Predictions of a model fitted to DFT for real and hypothetical materials (not simulated directly):

amorphous Y55Al45 oxynitride with 37% N; an ML model of a learned potential; density 4.32 g/cm³
a-Ga₀.₃₇Sb₀.₁₈Te₀.₀₈Se₀.₀₆S₀.₃₁; an ML model of a learned potential; density 4.50 g/cm³
a-Si₀.₁₇As₀.₃₅Te₀.₄₃Se₀.₀₅; an ML model of a learned potential; density 4.60 g/cm³
a-Ge₀.₁₂Si₀.₃₇Te₀.₁₃S₀.₃₈; an ML model of a learned potential; density 2.73 g/cm³
amorphous Se78Al22 oxynitride with 29% N; an ML model of a learned potential; density 3.71 g/cm³
amorphous silicon aluminum yttrium oxynitride (Al/(Si+Al+Y) = 0.44, Y/(Si+Al+Y) = 0.11, N/(N+O) = 0.05); an ML model of a learned potential; density 2.88 g/cm³
amorphous yttrium silicon titanium oxynitride (Si/(Y+Si+Ti) = 0.29, Ti/(Y+Si+Ti) = 0.18, N/(N+O) = 0.2); an ML model of a learned potential; density 4.37 g/cm³
amorphous Al69Se31 oxide; an ML model of a learned potential; density 3.30 g/cm³
amorphous As30Si15Se55; an ML model of a learned potential; density 3.68 g/cm³
a-As₀.₁₇Sb₀.₂Se₀.₃₂S₀.₃₁; an ML model of a learned potential; density 4.16 g/cm³
amorphous Ge68Al26Sr6 oxynitride with 7% N; an ML model of a learned potential; density 3.45 g/cm³
a-Al₀.₆₈La₀.₂₅Si₀.₀₇O₁.₅₄; an ML model of a learned potential; density 3.93 g/cm³